However they are worded, all statements below give machine-learned estimates of the named method's results, not calculations or measurements. Some random noise has been added.

The short answer is that the ML-HSE pairing energy (positive = bound) for neutral pair from neutral constituents for a Se–Ni defect pair (Se_{O}–Ni_{i}) in hafnon (HfSiO4) is 0.8 eV.
ML-HSE Eb (positive means attraction) for neutral pair from neutral constituents for the vacancy-Pt pair (V_F–Pt_Ca) in cubic calcium fluoride: about 0.71 eV.
Entry for a pair made of a Si-on-P substitution and a Sb-on-P substitution (Si_P–Sb_P) in zinc-blende gallium phosphide (#216): ML-HSE E_b (neutral pair from neutral constituents, energy released on pairing) = 0.0 eV.
According to ML-HSE, the pair binding energy (energy released on pairing) for neutral pair from neutral constituents for interstitial Cr next to interstitial O in zinc-blende ZnSe (F-43m) equals 3.78 eV.
Within the ML-HSE approximation, the binding energy (positive if they attract) (between neutral defects) for an O_i-Bi_N pair in 2H-AlN takes the value 2.5 eV.
With the ML-HSE functional, the association energy for neutral pair from neutral constituents (positive if bound) for the P_Sc–Zr_i pair in cubic scandia (No. 206) works out to 3.83 eV.
Property: binding energy (positive if they attract) (between neutral defects); system: the Pd_i–Cl_C pair in 4H-SiC; ML-HSE value: about 2.6 eV.
The entry for a vacancy of Hf next to Pd on Hf's site in HfO2 (Pca21) records the ML-HSE binding energy (positive if they attract) (between neutral defects) as 0.31 eV.
The ML-HSE pairing energy for neutral defects (isolated defects minus complex) for the Sn-Cu pair (SnSi–CuSi) in zircon (ZrSiO₄) is about 0.6 eV.
The binding energy (positive if bound) for neutral pair from neutral constituents obtained with ML-HSE for germanium on the cerium site paired with an oxygen monovacancy in fluorite CeO2 is about 1.0 eV.
Evaluating the pair binding energy (neutral defects, positive = bound) for Sc on C's site next to interstitial C in C (Fd-3m) with ML-HSE gives about 2.82 eV.
Note on F on O's site next to F on O's site in monoclinic ZrO2 (P21/c): binding energy (isolated defects minus complex) for neutral defects with ML-HSE is 0.38 eV.
For interstitial N next to interstitial Na in cubic Y2O3 (Ia-3), the ML-HSE binding energy E_b (positive = bound) for neutral defects is about 4.03 eV.
For a missing Mg atom complexed with a Fe substitutional on Mg in rock-salt magnesia, ML-HSE gives the E_b (neutral defects, > 0 is attractive) as 3.6 eV.
For one Cu atom adsorbed on the sheet in the first coordination shell of the W monovacancy in WS2 monolayer, ML-HSE gives the defect-pair binding energy (all species neutral, positive for attraction) as about 3.0 eV.
